compound; symmetry; theory; result
Ag5Zr5Na2Cs3Te15; P2_1/m; ML-r2SCAN+rVV10; hole effective mass 0.5 m_0
C4N2O6F16As2; P-1; ML-r2SCAN+rVV10; hole effective mass 23 m_0
Sc6CaO10; P2_1/c; ML-DFT-r2SCAN; hole effective mass 3 m_0
Cu3TaLi4P4; P-43m; ML-r2SCAN+rVV10; hole effective mass 0.6 m_0
V2TaAlO6; R3; ML-r2SCAN+U; hole effective mass 11 m_0
ZrTlNaCl6; Cm; ML-r2SCAN+rVV10; hole effective mass 2.1 m_0
Ca5Te4Se; Immm; ML-r2SCAN+rVV10; hole effective mass 0.6 m_0
AgCaSBr; R-3m; ML-r2SCAN+rVV10; hole effective mass 2.5 m_0
MnCr3As4O16; Pm; ML-r2SCAN+U; hole effective mass 5 m_0
VSnSr2O6; C2/m; ML-r2SCAN+U; hole effective mass 9 m_0
Sb4SeS5; Pmn2_1; ML-r2SCAN+D4, without spin-orbit coupling, averaged at 300 K, over all directions; ⟨mh*⟩ 1.0 m_0
ScZrTaO6; P42nm; ML-DFT-r2SCAN; hole effective mass 2.0 m_0
PtBa2TeO6; C2/m; ML-DFT-r2SCAN; hole effective mass 2.7 m_0
V2F5; C2/c; ML-r2SCAN+U; hole effective mass 9 m_0
Sr3SiO5; P2_1; ML-DFT-r2SCAN; hole effective mass 5 m_0
V8FeCu7O32; Cm; ML-r2SCAN+U; hole effective mass 4 m_0